Surrogate-model predictions

Al2O3, +3 state of substitutional P on the O sublattice diffusing with a O vacancy, θ-phase | ML-estimated HSE06 | kinetic barrier to long-range diffusion: 2.47 eV